Surrogate-model predictions

formula  system  functional  remark  result
wurtzite BeO  Zn on Be's site next to interstitial N  estimated HSE06  -  binding energy, neutral complex from neutral partners 0.36 eV
fluorite CeO2  V_Ce-N_i complex  surrogate HSE06  shallow levels aren't counted  transition level below conduction band (-1/-2) 1.32 eV